Surrogate-model predictions

At the surrogate r2SCAN+rVV10 level, Co(0001) on CoSi(110) (FeSi structure) (remark: this method has passed no lab check, and failed one on pairs that react) shows an interface separation energy of 3.6 J m⁻².
According to surrogate r2SCAN+rVV10, Fd-3m MgCu2(111) on Pm-3m LaMg(111) has a work of separation per unit area of 2.49 J m⁻².
According to surrogate r2SCAN+rVV10, Mg (0001) bonded to HfGeO4 (001) (scheelite type) (remark: this method failed a lab check: a work of adhesion's change between two substrates) has an interface separation energy of 1.34 J m⁻².
At the surrogate r2SCAN+rVV10 level, Pm-3m NiAl(110) on Pnma BiCuS2(100) (remark: this method failed a lab check: work of separation) shows a work of separation per unit area of 1.45 J m⁻².
According to surrogate r2SCAN+rVV10, trigonal SiO2 (01-11) grown on AlP (111)A has a work of separation per unit area of 1.79 J m⁻².
According to surrogate r2SCAN+rVV10, P4/mmm TiAl(110) on I4/m Ga2Te5(101) (remark: this method failed a lab check: work of separation) has a work of separation per unit area of 1.8 J m⁻².
According to surrogate r2SCAN+rVV10, Pbcn W2C(101) on Fm-3m YH2(111) has a work of separation per unit area of 2.84 J m⁻².
At the surrogate r2SCAN+rVV10 level, I-4 Cu2ZnSnS4(001) on I4/m XeIF7(001) shows a work of separation per unit area of 0.41 J m⁻².
According to surrogate r2SCAN+rVV10, Fm-3m CdO(100) on Fm-3m Cs2PbCl6(100) has a work of separation per unit area of 0.2 J m⁻².
According to surrogate r2SCAN+rVV10, TiC (100) grown on Tc (0001) has a work of separation per unit area of 3.86 J m⁻².
At the surrogate r2SCAN+rVV10 level, Rh (110) grown on cubic GaN (110) (remark: this method failed a lab check: work of separation) shows a work of separation per unit area of 2.69 J m⁻².
At the surrogate r2SCAN+rVV10 level, FePt (001) grown on CaMoO4 (001) (remark: this method failed a lab check: work of separation) shows a work of separation per unit area of 1.65 J m⁻².
At the surrogate r2SCAN+rVV10 level, Pm-3m TiRe(110) on Imm2 Cu2GeTe3(010) shows a work of separation per unit area of 2.48 J m⁻².
At the surrogate r2SCAN+rVV10 level, P6/mmm YB2(10-10) on R-3c InF3(10-14) (remark: this method failed a lab check: work of separation) shows a work of separation per unit area of 3.87 J m⁻².
According to surrogate r2SCAN+rVV10, NbTe2 (10-1) grown on BaSiO3 (001) (remark: this method failed a lab check: work of separation) has a work of separation per unit area of 0.3 J m⁻².
According to surrogate r2SCAN+rVV10, TmMg (100) grown on TiPtSn (100) (remark: this method failed a lab check: work of separation) has a work of separation per unit area of 2.96 J m⁻².
According to surrogate r2SCAN+rVV10, β-W (110) grown on Sr4As2O (001) (remark: this method failed a lab check: work of separation) has a work of separation per unit area of 2.04 J m⁻².
According to surrogate r2SCAN+rVV10, Cs2O (0001) grown on Si2N2O (100) has a work of separation per unit area of 1.11 J m⁻².
At the surrogate r2SCAN+rVV10 level, Rh(111) on Re-ended ReB2(0001) (rhenium diboride structure) (remark: this method has passed no lab check, and failed one on pairs that react) shows an interface separation energy of 5.39 J m⁻².
At the surrogate r2SCAN+rVV10 level, Pb(111) on Ta3N5(110) (pseudobrookite structure) (remark: this method failed its lab check) shows an interface separation energy of 0.82 J m⁻².
According to surrogate r2SCAN+rVV10, Hf3Ge (100) grown on CaGeN2 (001) (remark: this method failed a lab check: work of separation) has a work of separation per unit area of 3.3 J m⁻².
At the surrogate r2SCAN+rVV10 level, LaRh (010) grown on CsPbF3 (110) (remark: this method failed a lab check: work of separation) shows a work of separation per unit area of 1.09 J m⁻².
According to surrogate r2SCAN+rVV10, LaGa2 (0001) grown on YB2 (11-20) has a work of separation per unit area of 2.59 J m⁻².
According to surrogate r2SCAN+rVV10, YPd3 (111) grown on Bi (0001) has a work of separation per unit area of 1.53 J m⁻².